These calculated values have been blurred a little, so none is exact

{"compound": "IGZO", "space_group": "P2/m, #10", "system": "tin on the gallium site next to the hydrogen interstitial, long-range-ordered alloy", "method": "approximate HSE06", "Eb for neutral defects (positive if bound) [eV]": 0.95}
{"compound": "β-silicon carbide", "system": "aluminum on the silicon site next to a carbon monovacancy", "method": "approximate HSE06", "remark": "Al_Si(0) may not be converged", "Eb for neutral defects (positive if bound) [eV]": 3.1}